Estimates for ideal, clean interfaces

[ML-estimated r²SCAN+rVV10] Imm2 Cu2SnTe3(010) on P63/mmc Co(10-11): work of separation = 1.8 J/m²
[ML-estimated r²SCAN+rVV10] Rh(111)/MoSi2(110) interface (remark: this method has passed no lab check, and failed one on pairs that react): work of separation = 4.8 J/m²
[ML-estimated r²SCAN+rVV10] V3B4(001)/AlF3(01-12) (remark: this method failed a lab check: work of separation): work of separation = 0.7 J/m²
[ML-estimated r²SCAN+rVV10] Fm-3m Cs2TeCl6(100) on C2/m AlNbO4(20-1): work of separation = 0.2 J/m²
[ML-estimated r²SCAN+rVV10] MoSi2(110)/NiTe2(0001): work of separation = 1.3 J/m²
[ML-estimated r²SCAN+rVV10] cubic SrZrO3(100)/Ba2ZnO3(001): work of separation = 1.6 J/m²
[ML-estimated r²SCAN+rVV10] Cmcm Sr2Ta2O7(010) on Fm-3m K2SnCl6(110): work of separation = 0.2 J/m²
[ML-estimated r²SCAN+rVV10] Ti2N(110)/SiC(110) [F-43m] (remark: this method failed a lab check: work of separation): work of separation = 4.1 J/m²
[ML-estimated r²SCAN+rVV10] Nb5Te4(100)/CaZn2As2(0001) (remark: this method failed a lab check: work of separation): work of separation = 0.3 J/m²
[ML-estimated r²SCAN+rVV10] Pbcn Mo2C(111) on Pmc21 AlGaN2(110) [wurtzite (10-10)] (remark: this method failed a lab check: work of separation): work of separation = 2.7 J/m²
[ML-estimated r²SCAN+rVV10] Mo(110)/Ta-ended tungsten carbide-type TaN(0001) interface (remark: this method has passed no lab check, and failed one on pairs that react): work of separation = 6.5 J/m²
[ML-estimated r²SCAN+rVV10] P63/mmc Ti(10-10) on I41/amd WB(001): work of separation = 5.2 J/m²
[ML-estimated r²SCAN+rVV10] Sr(111)/Ti-ended Ti2SnC(0001) interface (remark: this method has passed no lab check, and failed one on pairs that react): work of separation = 1.8 J/m²
[ML-estimated r²SCAN+rVV10] Nb2Se3(10-1)/KH(110) (remark: this method failed a lab check: work of separation): work of separation = 0.4 J/m²
[ML-estimated r²SCAN+rVV10] ZrSiS(001)/Pd16S7(110): work of separation = 1.5 J/m²
[ML-estimated r²SCAN+rVV10] ZrIr3(100)/KDyS2(10-14) (remark: this method failed a lab check: work of separation): work of separation = 1.8 J/m²
[ML-estimated r²SCAN+rVV10] ScB2(10-11)/AlSb(110) (remark: this method failed a lab check: work of separation): work of separation = 1.7 J/m²
[ML-estimated r²SCAN+rVV10] Pnma Bi2S3(100) on Pnnm PtO2(010): work of separation = 0.8 J/m²
[ML-estimated r²SCAN+rVV10] TiGa3(112)/GaP(110) (remark: this method failed a lab check: work of separation): work of separation = 1.5 J/m²
[ML-estimated r²SCAN+rVV10] K2PtCl6(110)/NaYS2(0001): work of separation = 0.3 J/m²
[ML-estimated r²SCAN+rVV10] F-43m CdSe(110) on F-43m BAs(110): work of separation = 0.8 J/m²
[ML-estimated r²SCAN+rVV10] Pt2Si3(0001)/ZrSiO4(100) (remark: this method failed a lab check: work of separation): work of separation = 1.2 J/m²
[ML-estimated r²SCAN+rVV10] V(100)/Cu(110): work of separation = 3.5 J/m²
[ML-estimated r²SCAN+rVV10] ilmenite-type CaSnO3(0001)/LaFeO3(110): work of separation = 1.4 J/m²